Ge (100) covered by YAu was studied in ML-r²SCAN with HSE06 band edges (remark: this method failed a lab check), where its Schottky barrier to the conduction band equals 0.22 eV.
AlGaN$_2$ (0001) covered by Yb was studied in ML-r²SCAN with HSE06 band edges (remark: this method failed a lab check), where its Schottky barrier to the conduction band equals 0.96 eV.
α-Ga$_2$O$_3$ (11$\bar{2}$0) covered by LaZn$_5$ was studied in ML-r²SCAN with HSE06 band edges (remark: this method failed a lab check), where its Schottky barrier to the conduction band equals 0.41 eV.
Within ML-r²SCAN with HSE06 band edges, Si (111) covered by ScNiSi (remark: this method failed a lab check) is found to have a Schottky barrier to the conduction band of 0.28 eV.
WB2 on Si(001), with segregated La was studied in ML-r²SCAN with HSE06 band edges (remark: this method failed a lab check), where its Schottky barrier to the conduction band equals 0.30 eV.
Within ML-r²SCAN with HSE06 band edges, AlN (10$\bar{1}$0) covered by Y$_3$Si$_5$ (remark: this method failed a lab check) is found to have a Schottky barrier to the conduction band of 2.32 eV.
Within ML-r²SCAN with HSE06 band edges, Ge (111) covered by SrSi (remark: this method failed a lab check) is found to have a Schottky barrier to the conduction band of 0.59 eV.
Ni3Sb on GaN(0001) was studied in ML-r²SCAN with HSE06 band edges (remark: this method failed a lab check), where its Schottky barrier to the conduction band equals 0.78 eV.
VRh on InP(110) was studied in ML-r²SCAN with HSE06 band edges (remark: this method failed a lab check), where its Schottky barrier to the conduction band equals 0.35 eV.
InGaAs$_2$ (001) covered by IrSn$_2$ was studied in ML-r²SCAN with HSE06 band edges (remark: this method failed a lab check), where its Schottky barrier to the conduction band equals 0.02 eV.
GaN (10$\bar{1}$0) covered by ZrBi was studied in ML-r²SCAN with HSE06 band edges (remark: this method failed a lab check), where its Schottky barrier to the conduction band equals 0.49 eV.
Within ML-r²SCAN with HSE06 band edges, ZnO (0001) covered by NbO (remark: this method failed a lab check) is found to have a Schottky barrier to the conduction band of -0.54 eV.
Within ML-r²SCAN with HSE06 band edges, Si (111) covered by Pt$_2$Ga$_3$ (remark: this method failed a lab check) is found to have a Schottky barrier to the conduction band of 0.72 eV.
AlGaN$_2$ (0001) covered by Zr$_2$Ag was studied in ML-r²SCAN with HSE06 band edges (remark: this method failed a lab check), where its Schottky barrier to the conduction band equals 1.49 eV.
Within ML-r²SCAN with HSE06 band edges, Si (110) covered by TaV$_2$ (remark: this method failed a lab check) is found to have a Schottky barrier to the conduction band of 0.44 eV.
Within ML-r²SCAN with HSE06 band edges, Nb6C5 on Si(110), with segregated Ca (remark: this method failed a lab check) is found to have a Schottky barrier to the conduction band of 0.27 eV.